Estimates from a network trained on simulations.

SnSe(010) [Cmcm] on cubic InAs(110); ML-r²SCAN+rVV10 with HSE06 band edges; E_v(SnSe) - E_v(InAs): 0.3 eV
C2/c Nb2O5(100) on Fd-3m C(111); ML-r²SCAN+rVV10 with HSE06 band edges; E_v(Nb₂O₅) - E_v(C): -1.7 eV
Pnna SnWO4(010) on Fm-3m KI(100); ML-r²SCAN+rVV10 with HSE06 band edges; E_v(SnWO₄) - E_v(KI): 0.6 eV
orthorhombic AlInN₂(100) [wurtzite (11-20)] on orthorhombic InS(101); ML-r²SCAN+rVV10 with HSE06 band edges; E_v(AlInN₂) - E_v(InS): -0.8 eV